{"formula": "BP(001) contacted by TiGe2", "xc": "ML-DFT-r2SCAN", "interface energy [J/m²]": 1.28}